Machine-learning estimates, not calculations

nickel monoboride (111) (Cmcm)/scandium monosilicide (001) (Cmcm) by ML-predicted r2SCAN+rVV10 → work of separation 2.6 J/m²
P63/mmc Zn(0001) on I-42m Cu2CdSnTe4(103) by ML-predicted r2SCAN+rVV10 (remark: this method failed a lab check: work of separation) → work of separation 0.6 J/m²
nickel(II) sulfide (02-21) (R3m)/Si3Ge (112) (P-4m2) [diamond structure (110)] by ML-predicted r2SCAN+rVV10 (remark: this method failed a lab check: work of separation) → work of separation 1.9 J/m²
hafnium diboride (11-20) (P6/mmm)/tungsten carbide (10-10) (P-6m2) by ML-predicted r2SCAN+rVV10 → work of separation 4.5 J/m²
chromium (100) (Im-3m)/cobalt(II) fluoride (110) (P42/mnm) by ML-predicted r2SCAN+rVV10 (remark: this method failed a lab check: work of separation) → work of separation 1.3 J/m²
aluminum (001)/barium tungstate (001) by ML-predicted r2SCAN+rVV10 (remark: this method failed a lab check: a work of adhesion's change between two substrates) → work of separation 0.6 J/m²
niobium disilicide (10-11) (P6222)/rhodium trifluoride (01-12) (R-3c) by ML-predicted r2SCAN+rVV10 (remark: this method failed a lab check: work of separation) → work of separation 2.7 J/m²
chromium aluminum carbide (0001) (P63/mmc)/zirconium (10-10) (P63/mmc) by ML-predicted r2SCAN+rVV10 → work of separation 4.5 J/m²
HoHg (110) (Pm-3m)/tin (101) (I41/amd) by ML-predicted r2SCAN+rVV10 → work of separation 1.8 J/m²
thorium oxysulfide (001) (P4/nmm)/zinc germanium arsenide (100) (I-42d) by ML-predicted r2SCAN+rVV10 → work of separation 0.8 J/m²
molybdenum phosphide (0001) (P-6m2)/krypton difluoride (101) (I4/mmm) by ML-predicted r2SCAN+rVV10 (remark: this method failed a lab check: work of separation) → work of separation 5.1 J/m²
YRh2 (100) (Fd-3m)/potassium auride oxide (100) (Pm-3m) by ML-predicted r2SCAN+rVV10 (remark: this method failed a lab check: work of separation) → work of separation 1 J/m²
erbium arsenide (100) (Fm-3m)/cadmium diarsenide (100) (I4122) by ML-predicted r2SCAN+rVV10 (remark: this method failed a lab check: work of separation) → work of separation 0.8 J/m²
Zr5Te6 (11-20) (P-3m1)/MgCu2 (110) (Fd-3m) by ML-predicted r2SCAN+rVV10 → work of separation 2 J/m²
ZrW2 (100) (Fd-3m)/MgAu (111) (Pm-3m) by ML-predicted r2SCAN+rVV10 → work of separation 3.4 J/m²
Cmcm ScGe(010) on F-43m InP(111)B by ML-predicted r2SCAN+rVV10 (remark: this method failed a lab check: work of separation) → work of separation 1.7 J/m²
P6/mmm HfB2(11-20) on Imma BaAg2(121) by ML-predicted r2SCAN+rVV10 → work of separation 2.1 J/m²
calcium (100) (Fm-3m)/palladium monosilicide (101) (Pnma) by ML-predicted r2SCAN+rVV10 → work of separation 2.1 J/m²
HoHg (111) (Pm-3m)/Mn3Ga (001) (I4/mmm) by ML-predicted r2SCAN+rVV10 → work of separation 2.5 J/m²
P6/mmm TiB2(10-11) on F-43m CdS(110) by ML-predicted r2SCAN+rVV10 (remark: this method failed a lab check: work of separation) → work of separation 1.6 J/m²
Sr2Ru3O10 (10-1) (C2/m)/dirhodium phosphide (100) (Fm-3m) by ML-predicted r2SCAN+rVV10 → work of separation 2.9 J/m²
barium orthovanadate (01-15) (R-3m)/scandium vanadate (101) (I41/amd) by ML-predicted r2SCAN+rVV10 → work of separation 1.3 J/m²
molybdenum trioxide (100) (Pnma)/Ag2BaSnS4 (100) (I222) by ML-predicted r2SCAN+rVV10 → work of separation 0.3 J/m²
platinum silicide (100) (Pnma)/Nb3Au (100) (Pm-3n) by ML-predicted r2SCAN+rVV10 → work of separation 4.1 J/m²